Estimates for ideal, clean interfaces

{"compound": "Pm-3m ZrIr3(100) on Fm-3m HoTe(100)", "method": "ML-estimated r2SCAN+rVV10", "ideal work of separation (W_sep) [J m⁻²]": 3}
{"compound": "Sn (100)–β-NaFeO2-type MgSiN2 (100) interface", "method": "ML-estimated r2SCAN+rVV10", "remark": "this method failed its lab check", "separation work [J m⁻²]": 1.2}